ML estimates for real and hypothetical materials (not simulated directly)

* CrI₃ bilayer: ML-r2SCAN+rVV10 (remark: this method failed a lab check) ideal work of separation 0.212 J m⁻²
* Al₄Zn₂CdSe₉ (No. 164): ML-r²SCAN compression modulus 32.1 GPa
* Na₅VO₅ (No. 12): ML-r2SCAN+U predicted band-gap energy 1.92 eV
* AlHo₂C₂(011̄5) surface (No. 166): ML-r²SCAN work function 3.25 eV
* K2NaInSb2 (P31c): ML-HSE06 static εr 12.5
* TlCaTeI (No. 160): ML-r2SCAN+rVV10 effective mass of electrons 0.83 m₀
* monolayer germanium monosulfide on a cobalt(0001) electrode: ML-r2SCAN+rVV10 unrelaxed work of adhesion 2.47 J m⁻²
* KCdVO4 (Cmcm): ML-r²SCAN effective mass of electrons 3.6 m₀
* amorphous Ge45Sb15Te20Se20: ML-r2SCAN+rVV10 (remark: a learned potential made the glass) material density 5.33 g cm⁻³
* LiTi₂Ga₇(112) surface (No. 115): ML-r²SCAN work function 4.24 eV
* GeZrCo (Cmcm): ML-r²SCAN elastic shear modulus 84 GPa
* sodium niobate/LaAl₀.₅Sc₀.₅O₃ heterojunction, (001) orientation, at the in-plane lattice constant of Sr₀.₅Pb₀.₅Ti₀.₇₅Ge₀.₂₅O₃: an ML model of a dielectric-dependent hybrid + spin-orbit coupling (remark: this method failed a lab check) valence band offset ΔEv (positive if lower in LaAl₀.₅Sc₀.₅O₃) 0.00 eV
* U₂Co₂In (No. 127): ML-PBEsol electrical resistivity at 300 K 100 μΩ cm
* Y₃Zr/a-HfO₂ interface: ML-r²SCAN (remark: a learned potential made the glass; this method failed a lab check) EWF 3.31 eV
* In₅NiPtRh₇ (No. 225): ML-PBEsol electrical resistivity at 300 K 16.3 μΩ cm
* Fr₂S₂O₇(212̄) surface (No. 2): ML-r²SCAN surface energy 0.14 J m⁻²